amorphous La78Co22 oxide was studied in ML-r2SCAN meta-GGA (remark: a learned potential made the glass), where its static k value equals 24.0. Li on Zn's site in CdZnTe2 [R3m] was studied in ML-HSE06 hybrid DFT (remark: further charges may be stable), where its (0/-) acceptor level above the valence band equals 0.05 eV. Within an ML model of a dielectric-dependent hybrid + SOC, the β-(AlₓGa₁₋ₓ)₂O₃ (x = 0.625)–β-Ga₂O₃ heterointerface, coherently strained to (010)-oriented β-AlIn₀.₅Ga₀.₅O₃ (remark: this method failed a lab check) is found to have a valence band discontinuity ΔEv (positive if higher in β-Al₁.₂₅Ga₀.₇₅O₃) of -0.08 eV. Within ML-r2SCAN meta-GGA, Ca2Ni3Sn2 [Cmcm] is found to have a bulk modulus of 80 GPa. A neutral Pt vacancy in PtSnTe [Pca21] (Pt-rich) was studied in ML-r2SCAN meta-GGA, where its E_f equals 3.06 eV. LiPdSb [P2₁/c] was studied in ML-r2SCAN meta-GGA, where its bulk modulus equals 71 GPa. TmMgTi₂HO₆ [P1̄] was studied in ML-r2SCAN meta-GGA, where its ε∞ equals 4.57. a-Fe₀.₄₅Si₀.₅₅ was studied in ML-r2SCAN meta-GGA (remark: a learned potential made the glass), where its formation energy equals -0.03 eV atom⁻¹. PbF₂(110) (Fm3̄m) on an AlGaN₂(010) (Pmc2₁) [wurtzite (10-10)] substrate, fit 2 was studied in ML-r2SCAN+rVV10 (remark: this method failed a lab check), where its interface separation energy equals 1.35 J m⁻². Within ML-HSE06 hybrid DFT, Sc₂Ti₄O₉ [P3̄c1] is found to have an E_form of -3.32 eV atom⁻¹. an Ag(111) contact to single-layer GaSe was studied in ML-r2SCAN+rVV10, where its unrelaxed work of adhesion equals 0.50 J m⁻². Be₂₀PdSe₂₁ [C2/m] was studied in ML-HSE06 hybrid DFT, where its estimated band-gap energy equals 1.32 eV.